Surrogate-model predictions

ML-predicted HSE06 gives a nearest-neighbor pair of a nickel atom at an interstitial site and aluminum at a hafnium site in monoclinic HfO2 (space group P21/c) (remark: shallow levels aren't counted) a position of the +1/0 level above the VBM of 2.56 eV. surrogate HSE06 predicts that Al on Si's site next to interstitial Na in 4H-SiC (space group P63mc) has a binding energy (positive if they attract) (between neutral defects) of 3.61 eV. ML-predicted HSE06 predicts that one K atom in place of a host Ga atom paired with interstitial H at nearest-neighbour distance in zinc-blende GaAs (remark: shallow levels aren't counted) has a 0/-1 thermodynamic level (from VBM) of 0.28 eV. ML-HSE06 predicts that N on B's site next to Na on B's site in bulk hexagonal BN (remark: shallow levels aren't counted) has a transition level for -1/-2 relative to the VBM of 4.05 eV. surrogate HSE06 predicts that Fe on Zn's site next to Li on Zn's site in wurtzite ZnO (space group P63mc) has a binding energy (positive if they attract) (Fe_Zn(+1) + Li_Zn(-1) → Fe_Zn–Li_Zn(0)) of 0.59 eV. ML-HSE06 predicts that a nearest-neighbor pair of Na replacing a Ga atom and As at a Ga site in wurtzite GaN (remark: shallow levels aren't counted) has a transition level for +1/0 relative to the VBM of 0.45 eV. estimated HSE06 predicts that the Co_i defect adjacent to Sb on the Zr sublattice in monoclinic ZrO2 has an association energy for Sb_Zr(-1) + Co_i(+1) → Sb_Zr–Co_i(0) of 0.55 eV. ML-HSE06 predicts that a nearest-neighbor pair of Ta substituting for Al and Ca on the Al site in corundum (Al2O3) has a binding energy for E_F pinned at the valence band's top of -0.38 eV.